Estimates for ideal, clean interfaces

Q: What does ML-estimated r2SCAN+rVV10 give for Ta5Si3 (211) on a Na (110) substrate?
A: The work of separation is 1.34 J/m².

Task: estimate the ML-estimated r2SCAN+rVV10 result for Cr3C2 (101) on a SrS (100) substrate (remark: this method failed a lab check: work of separation).
Answer: work of separation 1.67 J/m²

Task: estimate the ML-estimated r2SCAN+rVV10 result for TiW (111) [bcc (111)] on a Co2MnSi (110) substrate.
Answer: work of separation 4.08 J/m²

Q: What does ML-estimated r2SCAN+rVV10 give for WTe2 (001) on an AgBr (111) substrate (remark: this method failed a lab check: work of separation)?
A: The work of separation is 0.41 J/m².

Task: estimate the ML-estimated r2SCAN+rVV10 result for SrHg (110) on a NdHg (110) substrate.
Answer: work of separation 1.67 J/m²

Task: estimate the ML-estimated r2SCAN+rVV10 result for the Ru (0001)–Ti-terminated CaTiO3 (010) (orthorhombic perovskite type) interface (remark: this method failed a lab check: a work of adhesion's change between two substrates).
Answer: work of separation 1.83 J/m²

Q: What does ML-estimated r2SCAN+rVV10 give for the Ir (111)–N-terminated TaN (11−21) (ε-TaN structure) interface (remark: this method has passed no lab check, and failed one on pairs that react)?
A: The work of separation is 3.25 J/m².

Task: estimate the ML-estimated r2SCAN+rVV10 result for SrGd2O4 (100) on a RbLuSe2 (0001) substrate.
Answer: work of separation 0.93 J/m²

Q: What does ML-estimated r2SCAN+rVV10 give for Pd (100) on a Co2Al9 (001) substrate?
A: The work of separation is 4.88 J/m².

Task: estimate the ML-estimated r2SCAN+rVV10 result for Mo3Te4 (01-12) on an YN (100) substrate (remark: this method failed a lab check: work of separation).
Answer: work of separation 0.58 J/m²

Task: estimate the ML-estimated r2SCAN+rVV10 result for P63/mmc Ta2AlC(0001) on P6/mmm ZrB2(0001).
Answer: work of separation 7.99 J/m²

Task: estimate the ML-estimated r2SCAN+rVV10 result for MnAs (10-10) on a TiO2 (112) (I41/amd) substrate (remark: this method failed a lab check: work of separation).
Answer: work of separation 0.76 J/m²